Values estimated by a neural network (not first-principles results)

[ML-r2SCAN+rVV10] Cmm2 V2MoO8(010) on P42/mnm MgF2(100) (remark: this method failed a lab check): work of separation = 0.82 J/m²
[ML-r2SCAN+rVV10] amorphous B58Si42 oxide (remark: a learned potential made the glass): density = 2.05 g/cm³
[ML-r2SCAN+rVV10] Tl(0001)/ScN(001) (remark: this method failed a lab check): work of separation = 0.72 J/m²
[ML-r2SCAN+rVV10] Ca₂₄La₇AmAs₂₄ (P2₁3): energy of formation = -1.44 eV/atom
[ML-r2SCAN+rVV10] (100) Ag₂HgGeSe₂S₂ surface (P2₁/c), from the bulk band edges: ionization energy = 5.41 eV
[ML-r2SCAN] SrWN₃ (P1): mean electron mass = 1.22 m_e
[ML-HSE06] ordered In₀.₂Al₀.₈Sb (Imm2), Cu_In defect (remark: further charges may be stable): transition level above valence band (0/-1) = 0.12 eV
[ML-r2SCAN+rVV10] amorphous Fe91Pb9 oxide (remark: a learned potential made the glass): density = 5.61 g/cm³
[ML-r2SCAN+rVV10 with HSE06 band edges] hexagonal Nb₄AlC₃(0001)/rhombohedral Sb₂Te₂Se(0001) Schottky contact (remark: this method failed a lab check): electron barrier = -0.35 eV
[ML-r2SCAN] amorphous Al₂₄Sb₂₆Se₅₀ (at.%) (remark: a learned potential made the glass): static dielectric constant = 17.2
[ML-r2SCAN] BaPt₂AuO₆ (Cmmm): energy of formation = -0.99 eV/atom
[ML-HSE06 + SOC] Al₀.₁₂₅Ga₀.₈₇₅Sb/In₀.₁₈₇₅Al₀.₈₁₂₅As₀.₅Sb₀.₅ interface grown on InAs(110) (remark: this method failed a lab check): electron barrier from the first layer into the second = 0.12 eV
[ML-r2SCAN, quasi-harmonic to first order] zircon-type terbium chromate(V): mean linear thermal expansion at 300 K by r2SCAN = 4.2 10⁻⁶/K
[ML-r2SCAN+rVV10] (010) NaLiMgSnN₂ surface (P1̄): ionization energy = 3.42 eV
[ML-r2SCAN] Ca₂Pd₂Ga (P1̄), interchange of one Pd atom and one Ga atom, charge: 0: energy to exchange two nearby atoms = 1.05 eV
[ML-r2SCAN] Rh₂PtSi (P4/mmm): plasma frequency = 5.70 eV
[ML-r2SCAN+U+rVV10] (0001) MgMn₁₃CdBr₂₄ surface (R3): surface energy = 0.16 J/m2
[ML-r2SCAN+rVV10 with HSE06 band edges] orthorhombic Bi₂GeO₅(100) on a SiO₂(100) (P4₁2₁2) substrate: valence offset (film less substrate) = 1.32 eV
[ML-r2SCAN] (011̄) GaAl₂P₃O₁₂ surface (P1̄): ionization energy = 7.89 eV
[ML-r2SCAN] β-tungsten, single silver impurity atom: heat of solution from its element = 2.36 eV
[ML-r2SCAN] gold (Au) (Fm3̄m), single tantalum impurity atom: heat of solution from its element = 0.41 eV
[ML-r2SCAN+rVV10] amorphous HfO₂–Nb₂O₅–SiO₂ (61.9 mol% HfO₂, 29 mol% Nb₂O₅, 9 mol% SiO₂) (remark: a learned potential made the glass): Young's modulus = 100 GPa
[ML-HSE06] GaAlF4 (C2/c): predicted band gap = 4.24 eV
[ML-r2SCAN+rVV10 with HSE06 band edges] cubic ZrO₂(111) on a wurtz-stannite Cu₂HgSiS₄(110) substrate: valence offset (film less substrate) = -2.48 eV
[ML-r2SCAN] amorphous Pd60Al21Nb11Ge8 oxide (remark: a learned potential made the glass): static dielectric constant = 14.1
[ML-r2SCAN] Co₅₀Nb₂₉Ta₇Si₁₄ glass (at.%) (remark: a learned potential made the glass): density = 9.04 g/cm³
[ML-r2SCAN+rVV10] (013) C₁₂H₆O₄S₂ surface (P2₁/c): ionization energy = 5.61 eV
[ML-r2SCAN] ZnGa2GeP4 (I-4): bulk modulus = 86 GPa
[ML-r2SCAN+rVV10] amorphous Ge₁₂Se₆₈S₂₀ (at.%) (remark: a learned potential made the glass): Young's modulus = 11.5 GPa
[ML-r2SCAN+rVV10] HfTl₅HS₈ (P1̄): energy of formation = -0.63 eV/atom
[ML-r2SCAN+rVV10] carbon (C) (P6₃/mmc), single lanthanum impurity atom: heat of solution from its element = 6.91 eV